To the reader: each result here is what a machine-learned model estimates the named functional would give, not a calculation or measurement. Some random noise has been added.

The estimated DFT-HSE06 value of the binding energy (neutral pair from neutral constituents, energy cost of separating the pair) for the N_i–Bi_P center in zinc blende InP (F-43m) is 0.35 eV.
Here the binding energy (positive if they attract) (between neutral defects) for H on Ge's site next to Zn on Ge's site in zinc-blende SiGe (F-43m, an ordered alloy) is given by estimated DFT-HSE06 as 0.92 eV.
Based on estimated DFT-r2SCAN, the dopant segregation energy (best interface site relative to the semiconductor interior, negative if the interface is preferred) for the ScGe (CrB type)/Si (001) interface with substitutional Zn (remark: an idealized interface) is estimated at -2.3 eV.
Using estimated DFT-HSE06, we find that the binding energy E_b for neutral defects (energy cost of separating the pair) for lanthanum replacing calcium complexed with phosphorus replacing fluorine in fluorite CaF₂ is 4.2 eV.
We consider Mn on the W sublattice in the first coordination shell of the Cl adatom in ML WS2, for which the estimated DFT-HSE06 pair binding strength (energy by which the neutral pair lies below its separate neutral constituents) is 1.5 eV.
The binding energy (> 0 is attractive) for neutral pair from neutral constituents obtained with estimated DFT-HSE06 for the iron-scandium pair (Fe_i–Sc_i) in corundum (Al2O3) is -0.1 eV.
For a system consisting of the Au (001)/VN (110) interface with 5.6 atoms/nm² of O (remark: this method has passed no lab check, and failed one on pairs that react), the estimated r²SCAN+rVV10 work of adhesion (energy per area to part the interface into relaxed surfaces, leaving the impurity where the energy is lower) is 0.9 J/m2.
Q: What is the estimated DFT-HSE06 complex binding energy (energy cost of separating the pair) for neutral pair from neutral constituents for the (Bi_Ge–Pd_Ge) defect complex in Ge? A: 1.56 eV.
